Machine-learning estimates, not calculations

Compound & Functional & Remark & Work of separation W_sep [J/m2] \\
\hline
Au(111) on B-ended ZrB2(0001) (aluminium diboride structure) & ML-r²SCAN+rVV10 & this method has passed no lab check, and failed one on pairs that react & 2.7 \\
Pm-3m YMg(100) on Pnnm FeP2(101) & ML-r²SCAN+rVV10 & this method failed a lab check: work of separation & 3.5 \\